Rough figures, taken from calculations and perturbed at random

Task: estimate the approximate HSE06 result for a complex of S at an O site and Sr on the Hf site in baddeleyite-type HfO2 (remark: the host may rearrange around Sr_Hf(0)).
Answer: charge-neutral pair binding energy 3.34 eV

Q: What does approximate HSE06 give for zinc replacing an aluminum atom paired with the aluminum vacancy in alpha-Al2O3 (remark: Zn_Al–v_Al(+1) can rearrange into a lower defect; Zn_Al–v_Al(0) can rearrange into a lower defect; Zn_Al–v_Al can rearrange into a lower defect)?
A: The ε(+1/0) − E_V is 1.09 eV.

Task: estimate the approximate HSE06 result for the La_Zr-Ti_Zr pair in monoclinic ZrO2 (P21/c).
Answer: binding energy of the -1 complex 0.61 eV